Estimates for ideal, clean interfaces

Task: estimate the estimated r2SCAN+rVV10 result for P6₃/mmc PtSb (101̄0) grown on I4̄3d Y₂C₃ (100).
Answer: separation work 1.9 J/m2

Task: estimate the estimated r2SCAN+rVV10 result for P6₂22 TaGe₂ (0001) grown on R3̄m Bi₄Te₃ (101̄4) (remark: this method failed a lab check: work of separation).
Answer: separation work 1.24 J/m2

Q: What does estimated r2SCAN+rVV10 give for Fm-3m Cu(110) on P63/mmc PdTe(0001)?
A: The separation work is 2.83 J/m2.

Q: What does estimated r2SCAN+rVV10 give for I41/amd Mo2N(001) on Immm CsS(011) (remark: this method failed a lab check: work of separation)?
A: The separation work is 1.22 J/m2.

Task: estimate the estimated r2SCAN+rVV10 result for Cm AlGa₃N₄ (010) [wurtzite (11-20)] grown on F4̄3m CuCl (110).
Answer: separation work 0.98 J/m2

Q: What does estimated r2SCAN+rVV10 give for Pm3̄n V₃Si (111) grown on Cmcm TlI (001) (remark: this method failed a lab check: work of separation)?
A: The separation work is 1.24 J/m2.

Q: What does estimated r2SCAN+rVV10 give for R3m InSe (0001) grown on P4₂/mmc PtS (101)?
A: The separation work is 0.26 J/m2.

Task: estimate the estimated r2SCAN+rVV10 result for I4/mcm Ni₂B (101) grown on Fm3̄m Ca (100).
Answer: separation work 2.87 J/m2

Q: What does estimated r2SCAN+rVV10 give for Pnma NiSi (001) grown on Pmc2₁ ScAlN₂ (010) [wurtzite (10-10)] (remark: this method failed a lab check: work of separation)?
A: The separation work is 3.75 J/m2.

Q: What does estimated r2SCAN+rVV10 give for the TiAl-ended Ti₃AlN (111) (antiperovskite type)–CuPd (110) interface (remark: this method has passed no lab check, and failed one on pairs that react)?
A: The ideal work of separation (W_sep) is 4.42 J/m2.

Task: estimate the estimated r2SCAN+rVV10 result for Cmcm ZrSi (001) grown on Pm3̄m ZrIr₃ (100).
Answer: separation work 5.2 J/m2

Q: What does estimated r2SCAN+rVV10 give for I4/m Nb₄N₅ (100) grown on Pmn2₁ WTe₂ (001)?
A: The separation work is 0.86 J/m2.

Q: What does estimated r2SCAN+rVV10 give for I4/mmm TiH₂ (112) grown on F4̄3m ScNiBi (110) (remark: this method failed a lab check: work of separation)?
A: The separation work is 2.18 J/m2.

Task: estimate the estimated r2SCAN+rVV10 result for Pmmn Cu₃Al (021) grown on Pnma Ru₄Si₃ (001).
Answer: separation work 4.05 J/m2

Task: estimate the estimated r2SCAN+rVV10 result for Pm3̄m HoRh (110) grown on Pbam Pb₃O₄ (100) (remark: this method failed a lab check: work of separation).
Answer: separation work 3.1 J/m2

Task: estimate the estimated r2SCAN+rVV10 result for Fm-3m PbS(100) on I4/mmm Rb2CaH4(001).
Answer: separation work 0.26 J/m2

Q: What does estimated r2SCAN+rVV10 give for the La-ended La₂SiO₅ (010) (X1 oxyorthosilicate type)–Ir (111) interface (remark: this method failed a lab check: a work of adhesion's change between two substrates)?
A: The ideal work of separation (W_sep) is 1.08 J/m2.

Q: What does estimated r2SCAN+rVV10 give for Pm3̄m MgPd (111) grown on R3̄m Bi (011̄5)?
A: The separation work is 1.99 J/m2.

Task: estimate the estimated r2SCAN+rVV10 result for Fd3̄m LaRh₂ (100) grown on R3̄m KLaO₂ (101̄4) (remark: this method failed a lab check: work of separation).
Answer: separation work 1.38 J/m2

Q: What does estimated r2SCAN+rVV10 give for Pm3̄m Sc₃InN (110) grown on Pnma TiSi (210)?
A: The separation work is 2 J/m2.

Task: estimate the estimated r2SCAN+rVV10 result for Fd3̄m SrPd₂ (111) grown on F4̄3m CdTe (111)A (remark: this method failed a lab check: work of separation).
Answer: separation work 1.42 J/m2

Task: estimate the estimated r2SCAN+rVV10 result for Pnma Rb2ZnCl4(010) on R-3m RbYS2(10-14).
Answer: separation work 0.33 J/m2

Q: What does estimated r2SCAN+rVV10 give for Fd3̄m NdPt₂ (110) grown on P2₁/c La₂Si₂O₇ (011) (remark: this method failed a lab check: work of separation)?
A: The separation work is 1.65 J/m2.

Task: estimate the estimated r2SCAN+rVV10 result for Fd3̄m C (111) grown on F4̄3m BAs (100).
Answer: separation work 4.02 J/m2

Task: estimate the estimated r2SCAN+rVV10 result for R3m ZrCl₂ (0001) grown on Fm3̄m NaBr (100).
Answer: separation work 0.17 J/m2

Q: What does estimated r2SCAN+rVV10 give for Cmcm YGe3(021) on Pm-3m PaIr3(110)?
A: The separation work is 3.93 J/m2.

Task: estimate the estimated r2SCAN+rVV10 result for Pb(111) on BaO-ended BaTiO3(001) (cubic perovskite structure) (remark: this method failed a lab check: a work of adhesion's change between two substrates).
Answer: ideal work of separation (W_sep) 0.42 J/m2

Task: estimate the estimated r2SCAN+rVV10 result for the Li₂SiO₃ (100) (lithium metasilicate type)–Ru (0001) interface (remark: this method failed a lab check: a work of adhesion's change between two substrates).
Answer: ideal work of separation (W_sep) 0.71 J/m2

Task: estimate the estimated r2SCAN+rVV10 result for R3̄c GaF₃ (101̄4) grown on I4₁/a HfGeO₄ (001).
Answer: separation work 1.39 J/m2

Q: What does estimated r2SCAN+rVV10 give for R3̄m RbSmS₂ (112̄0) grown on P6₃/mmc MoTe₂ (0001)?
A: The separation work is 0.33 J/m2.

Task: estimate the estimated r2SCAN+rVV10 result for R3̄c Ti₂O₃ (0001) grown on Fm3̄m Cu (110).
Answer: separation work 1.99 J/m2

Q: What does estimated r2SCAN+rVV10 give for Pm3̄m TbZn (110) grown on P6₃/mcm Zr₅Ge₃ (101̄0)?
A: The separation work is 2.74 J/m2.